Estimates, from a fitted model

Columns: ML-estimated highest phonon frequency [cm⁻¹]; ML-estimated formation enthalpy [eV/atom]
Bi4Br2MnO6: 579 -1.36
CdNa4P2: 338 -0.44
PFe(MoO4)2: 1073 -2.10
GeYb (space group #63): 195 -0.81
BrF6Li: 633 -1.45
NbO9RbSi3 (space group #188): 1156 -2.97
FeH4SbO6: 2622 -1.32
K2NaIn0.99Ce0.01F6: 529 -3.01
LiCaVO4: 890 -2.82
LuH1.764Ti0.196O0.02 (space group #225): 1221 -0.71
ZnW0.8Mo0.2O4: 923 -2.08
Na2PdO2: 536 -1.30
LuSi12: 479 -0.07
Ce2Be2Ge3H4O10: 2083 -2.19
In0.57Ga0.43As: 253 -0.33
Sr2MnMoS6 (space group P21/c): 449 -1.43
Ge3NbO9Tl: 987 -2.01
Al2BaS4: 525 -1.81
SrMgO2: 514 -3.03
CaLa2N4W (space group #61): 779 -1.35
BaP2Si: 514 -0.88
AlAs2Na3: 370 -0.63
CdCl6NiTl2: 298 -1.17
HgNb4O15Sr4: 877 -2.95
La2CoIr0.53Ti0.47O6: 701 -2.80
Ca2CuF2O2: 609 -2.96
K5Br0.06Tl2.94O: 255 -0.56
Na2O12S3Zn2 (space group #198): 1266 -1.81
Cd4Se6Sn: 227 -0.59
MnPTe: 381 -0.36
Cs2KLaCl6: 260 -2.47
Ge0.82Si0.18O2: 1045 -2.18